compound & symmetry & case & theory & remark & defect formation energy with EF halfway between the VBM and CBM [eV] \\
\hline
Cd5SeS4 & F-43m & F on Se's site, in the growth that favours it most & ML-r²SCAN+rVV10 with HSE06 band edges & further charges may be stable & 0.45 \\